Surrogate-model predictions

Q: What does estimated HSE06 give for B on Si's site next to Y on Si's site in α-quartz SiO2?
A: The binding energy (positive if they attract) (Fermi level at the conduction band's bottom) is -0.58 eV.

Q: What does surrogate HSE06 give for the Al_In-Sr_In complex in bixbyite In2O3?
A: The binding energy for Al_In(0) + Sr_In(0) → Al_In–Sr_In(0) is 0.59 eV.

Task: estimate the surrogate HSE06 result for the nearest-neighbour configuration of a single Al atom replacing Si and the Al_Si substitutional defect in 4H-SiC.
Answer: energy gain upon Al_Si(-1) + Al_Si(0) → Al_Si–Al_Si(-1) 0.15 eV

Q: What does surrogate HSE06 give for Lu on Sc's site next to interstitial Be in bixbyite Sc2O3?
A: The binding energy (positive if they attract) (between neutral defects) is 0.15 eV.

Q: What does ML-estimated HSE06 give for a nearest-neighbor pair of As in place of one O atom and Al on the Zr site in Hf0.5Zr0.5O2 in hafnia's polar orthorhombic form, with Hf and Zr in alternate (001) planes?
A: The defect-pair binding energy for Al_Zr(-1) + As_O(+5) → Al_Zr–As_O(+4) is 3.16 eV.

Task: estimate the estimated HSE06 result for one F atom in an interstitial position next to Mn at an interstitial site in CuAu-I ordered InGaAs2 (P-4m2) (an ordered alloy).
Answer: binding energy (positive if they attract) (between neutral defects) 1.13 eV

Task: estimate the ML-estimated HSE06 result for La in place of one Hf atom beside a F atom occupying an O site in polar orthorhombic HfO2.
Answer: charge-neutral pair binding energy 5.33 eV

Task: estimate the ML-estimated HSE06 result for Au on Si's site next to Sc on Si's site in diamond cubic Si (Fd-3m).
Answer: Fermi-level-dependent binding energy at the conduction band's bottom 0.74 eV

Task: estimate the ML-estimated HSE06 result for the W-on-Ga substitution in the first coordination shell of the Li-on-Ga substitution in wurtzite GaN (P63mc).
Answer: pair binding energy (Li_Ga(-2) + W_Ga(+1) → Li_Ga–W_Ga(-1)) 1.23 eV

Q: What does estimated HSE06 give for Li on Al's site next to a vacancy of As in zinc-blende AlAs?
A: The binding energy (positive if they attract) (Li_Al(-2) + v_As(+1) → Li_Al–v_As(-1)) is 1.7 eV.

Task: estimate the ML-estimated HSE06 result for substitutional Lu on the Al site as a nearest neighbour of a single O atom replacing N in 2H-AlN.
Answer: energy lowering upon pairing, Lu_Al(0) + O_N(-1) → Lu_Al–O_N(-1) 0.92 eV

Q: What does surrogate HSE06 give for Sr on Ga's site next to Zn on Ga's site in zinc-blende GaAs?
A: The Fermi-level-dependent binding energy at the conduction band's bottom is -0.23 eV.

Q: What does ML-estimated HSE06 give for the Sn_Al-V_O complex in α-Al2O3?
A: The binding energy, neutral complex from neutral partners is 2.37 eV.

Task: estimate the ML-HSE06 result for the Cl_C-C_i complex in C (Fd-3m).
Answer: neutral-state association energy 6.18 eV

Q: What does estimated HSE06 give for Br in place of one Te atom paired with an extra, interstitial F atom in zinc-blende CdTe?
A: The binding energy (positive if they attract) (between neutral defects) is 1.91 eV.

Q: What does ML-predicted HSE06 give for F at a site normally held by O as a nearest neighbour of an extra Ni atom between lattice sites in monoclinic Ga2O3?
A: The neutral binding energy is 0.21 eV.

Task: estimate the surrogate HSE06 result for In on Zr's site next to Nb on Zr's site in monoclinic ZrO2 (P21/c).
Answer: binding energy (positive if they attract) (In_Zr(-1) + Nb_Zr(0) → In_Zr–Nb_Zr(-1)) 0.07 eV

Task: estimate the ML-predicted HSE06 result for a complex of C at a Sb site and a Ge atom occupying a Ga site in zinc-blende GaSb (F-43m).
Answer: neutral binding energy 0.93 eV

Q: What does ML-predicted HSE06 give for the 1NN complex of the Cr interstitial with As at a site normally held by Ge in alpha-quartz GeO2 (P3121)?
A: The complex binding energy with E_F at mid-gap is -0.1 eV.

Task: estimate the estimated HSE06 result for the first-neighbour pair formed by Cu substituting for B and Cu at an interstitial site in BN (F-43m).
Answer: neutral-state association energy 5.93 eV

Q: What does ML-predicted HSE06 give for the Lu_Zn-P_Te pair in zinc-blende ZnTe?
A: The binding energy of the pair in charge state 0 is 0.63 eV.

Task: estimate the ML-predicted HSE06 result for S occupying one N site paired with Be at an interstitial site at nearest-neighbour distance in orthorhombic Si2N2O.
Answer: complex binding energy with E_F at mid-gap -0.19 eV

Task: estimate the ML-estimated HSE06 result for boron in place of one zinc atom paired with lithium replacing a zinc atom in InGaZnO4 (P2/m) (an ordered alloy).
Answer: binding energy (positive if they attract) (Fermi level at mid-gap) 0.53 eV

Task: estimate the surrogate HSE06 result for the Mg monovacancy adjacent to the V_Mg defect in rock-salt MgO.
Answer: binding energy of the pair in charge state -4 -1.57 eV